crystal, symmetry, case, theory, remark, result
Zr6CdSiBr13Cl2, P21, -, ML-HSE, -, predicted E_gap 0.84 eV
Mo3Si on AlGaN2(10-10), -, -, ML-r2SCAN with HSE06 band edges, this method failed a lab check, n-type SBH 1.75 eV
monoclinic cesium indium pyrophosphate (CsInP2O7), P2_1/c, (001) face, ML-r2SCAN+rVV10, -, E_vac − E_VBM 6.68 eV
amorphous B0.63Si0.19Al0.18O0.798N0.532, -, -, ML-r2SCAN+rVV10, a learned potential made the glass, formation energy relative to the pure elements -1.96 eV atom⁻¹
rhombohedral Ir2AlSi2, R-3m, -, ML-r²SCAN, -, average linear thermal expansivity at T = 300 K 7.7 ×10⁻⁶ K⁻¹
monoclinic La7Sn2Ge14Au16Br, Cm, -, ML-r²SCAN, -, room-temperature resistivity 73 μΩ-cm
trigonal K2Sc6Te9(2-1-12) surface, P-31m, -, ML-r2SCAN+rVV10, -, E_surf 0.45 J m⁻²
orthorhombic ScRhSi, Pnma, "neutral vacant Rh site, Rh-rich", ML-GGA-PBEsol, -, formation energy E_f 3.28 eV
orthorhombic LiFeSeS(001) surface, I2_12_12_1, from the bulk band edges, ML-r2SCAN+rVV10, -, E_vac − E_VBM 6.24 eV
monoclinic TaFe4Co, C2/m, -, ML-GGA-PBEsol, -, room-temperature resistivity 19.6 μΩ-cm
Fm-3m Co2MnSi(110) on P63mc ZnO(10-10), -, -, ML-r2SCAN+rVV10 with HSE06 band edges, this method failed a lab check, n-type SBH 0.11 eV
GaSb/Hg0.1875Cd0.125Mg0.6875Se on Zn0.0625Cd0.9375Se(001), -, -, ML-HSE06+SOC, this method failed a lab check, conduction band offset of Hg0.1875Cd0.125Mg0.6875Se with respect to GaSb -0.31 eV